# Approximate values from a learned model (not first-principles results)

* Ag2BeBr4(001) slab (I-4), from the bulk band edges: ML-r²SCAN+rVV10 valence band maximum below the vacuum level 6.78 eV
* Mg2Cd2RaSe5(1110) slab (I-4m2), from the bulk band edges: ML-HSE06 hybrid DFT valence band maximum below the vacuum level 5.84 eV
* Mg5SrO6(10-1) slab (C2/m), from the bulk band edges: ML-HSE06 hybrid DFT valence band maximum below the vacuum level 5.16 eV
* C2H6RuO6 (P21/c), (001) surface, from the bulk band edges: ML-r²SCAN+rVV10 valence band maximum below the vacuum level 4.67 eV
* Ba3GaN3(31-40) slab (P63/m), from the bulk band edges: ML-HSE06 hybrid DFT valence band maximum below the vacuum level 2.75 eV
* Rb3Y2Cl9(112) slab (P4122), from the bulk band edges: ML-HSE06 hybrid DFT valence band maximum below the vacuum level 7.95 eV
* La2O3(0001) slab (R32), from the bulk band edges: ML-HSE06 hybrid DFT valence band maximum below the vacuum level 5.76 eV
* HgRu2O6(10-10) slab (P63/mcm), from the bulk band edges: ML-HSE06 hybrid DFT valence band maximum below the vacuum level 7.45 eV
* Na2SrMo2O8 (R-3m), (01-12) surface, from the bulk band edges: ML-r2SCAN meta-GGA valence band maximum below the vacuum level 7.46 eV
* FrTaSiS5(111) slab (P-1), from the bulk band edges: ML-HSE06 hybrid DFT valence band maximum below the vacuum level 5.99 eV
* ScIn17Al6O36(1-10) slab (P1), from the bulk band edges: ML-r2SCAN meta-GGA valence band maximum below the vacuum level 6.76 eV
* ZnSe (F-43m), (110) surface, from the bulk band edges: ML-r2SCAN meta-GGA valence band maximum below the vacuum level 5.93 eV
* CuMgO2 (P-4c2), (102) surface, from the bulk band edges: ML-HSE06 hybrid DFT valence band maximum below the vacuum level 5.77 eV
* CsK5Mg6F18(310) slab (Cmcm), from the bulk band edges: ML-r²SCAN+rVV10 valence band maximum below the vacuum level 7.87 eV
* MoSiO5(11-1) slab (C2/c), from the bulk band edges: ML-HSE06 hybrid DFT valence band maximum below the vacuum level 9.58 eV
* CdCN2(01-12) slab (R-3m), from the bulk band edges: ML-r2SCAN meta-GGA valence band maximum below the vacuum level 5.24 eV
* CuTaO3(001) slab (C2/m), from the bulk band edges: ML-HSE06 hybrid DFT valence band maximum below the vacuum level 6.22 eV
* InGa2AlO6 (C2/c), (100) surface, from the bulk band edges: ML-r2SCAN meta-GGA valence band maximum below the vacuum level 7.93 eV
* LaI3(10-11) slab (R-3), from the bulk band edges: ML-HSE06 hybrid DFT valence band maximum below the vacuum level 7.29 eV
* LiNi2AtO6(3-1-21) slab (R3), from the bulk band edges: ML-HSE06 hybrid DFT valence band maximum below the vacuum level 7.37 eV
* Ba3SrTi4O12(100) slab (I4mm), from the bulk band edges: ML-r2SCAN meta-GGA valence band maximum below the vacuum level 5.69 eV
* Ba2CdS3 (Cmc21), (100) surface, from the bulk band edges: ML-HSE06 hybrid DFT valence band maximum below the vacuum level 5.19 eV
* IrAsP(110) slab (P213), from the bulk band edges: ML-r2SCAN meta-GGA valence band maximum below the vacuum level 5.36 eV
* NaNiF4(101) slab (I4/mcm), from the bulk band edges: ML-HSE06 hybrid DFT valence band maximum below the vacuum level 9.89 eV